Within ML-r²SCAN+rVV10, the (0 1 0) surface of MgAl2SnP4 (Pc, No. 7) (from the bulk band edges) is found to have an ionization potential of 5.7 eV.
The (10-1) surface of YScS3 (P21/m) (from the bulk band edges) was studied in ML-HSE, where its ionization potential equals 6.3 eV.
Within ML-r²SCAN+rVV10, the (1 0 1) surface of Sc2Ge2SeF13 (P-1, No. 2) (from the bulk band edges) is found to have an ionization potential of 7.4 eV.
Within ML-HSE, the (01-11) surface of Fr2HfF6 (P-3m1) (from the bulk band edges) is found to have an ionization potential of 9.8 eV.
The (1 0 -1) surface of Sn2YTiO6 (P2_1/c, No. 14) (from the bulk band edges) was studied in ML-r²SCAN, where its ionization potential equals 5.0 eV.
Within ML-r²SCAN+U, the (10-17) surface of MgReO3 (R-3, No. 148) (from the bulk band edges) is found to have an ionization potential of 5.4 eV.
The (1 0 2) surface of Ba3Sb2O6 (P-1, No. 2) (from the bulk band edges) was studied in ML-r²SCAN, where its ionization potential equals 4.1 eV.
The (011) surface of CsNa2As (Pmmn) (from the bulk band edges) was studied in ML-r²SCAN+rVV10, where its ionization potential equals 2.1 eV.
Within ML-HSE, the (10-10) surface of SmFeO3 (P6_3cm, No. 185) (from the bulk band edges) (remark: 4f levels left out) is found to have an ionization potential of 5.7 eV.
Within ML-HSE, the (1 0 0) surface of Li2EuSiS4 (I-42m, No. 121) (from the bulk band edges) is found to have an ionization potential of 5.8 eV.
The (1 1 0) surface of GaNbO4 (C2/m, No. 12) (from the bulk band edges) was studied in ML-HSE, where its ionization potential equals 8.3 eV.
Within ML-HSE, the (12-30) surface of Mg2BeO3 (P6_1, No. 169) (from the bulk band edges) is found to have an ionization potential of 6.7 eV.
Within ML-HSE, the (010) surface of Zn2PI (Pna21) (from the bulk band edges) is found to have an ionization potential of 6.1 eV.
The (100) surface of YTaO4 (P2/c) (from the bulk band edges) was studied in ML-HSE, where its ionization potential equals 8.4 eV.
The (1 1 0) surface of LiBiHP3O10 (C2/c, No. 15) (from the bulk band edges) was studied in ML-HSE, where its ionization potential equals 8.7 eV.
The (2-1-13) surface of PbY2ZrO6 (R3, No. 146) (from the bulk band edges) was studied in ML-r²SCAN+U, where its ionization potential equals 5.5 eV.
The (100) surface of Na3GdI6 (C2) (from the bulk band edges) was studied in ML-r²SCAN+rVV10, where its ionization potential equals 6.6 eV.
Within ML-r²SCAN, the (1 1 0) surface of Y2O3 (P-42_1c, No. 114) (from the bulk band edges) is found to have an ionization potential of 5.3 eV.
The (21-30) surface of CaYNiF7 (P63mc) (from the bulk band edges) was studied in ML-r²SCAN+U, where its ionization potential equals 8.0 eV.
Within ML-r²SCAN+rVV10, the (210) surface of K3BSe3 (P213) (from the bulk band edges) is found to have an ionization potential of 4.2 eV.
Within ML-HSE, the (2 2 -1) surface of BePO2N (Cc, No. 9) (from the bulk band edges) is found to have an ionization potential of 9.1 eV.
The (1 0 -1) surface of Rb2LaYSe4 (P-1, No. 2) (from the bulk band edges) was studied in ML-HSE, where its ionization potential equals 5.0 eV.
The (001) surface of Pt2Sc2O7 (Imma) (from the bulk band edges) was studied in ML-r²SCAN, where its ionization potential equals 5.7 eV.
The (1 1 1) surface of SrPdPt2O6 (Cmmm, No. 65) (from the bulk band edges) was studied in ML-r²SCAN, where its ionization potential equals 4.9 eV.